Rough figures, taken from calculations and perturbed at random

At the approximate HSE06 level, C on O's site next to Sr on Hf's site in Hf0.5Zr0.5O2 in hafnia's polar orthorhombic form, with Hf and Zr in alternate (001) planes shows a 0/-1 thermodynamic level below the CBM of 2.32 eV.

At the approximate HSE06 level, a Sr atom occupying a Hf site beside C replacing an O atom in o-HfO2 in Pca21 shows a distance of the -3/-4 level below the conduction band of 2.44 eV.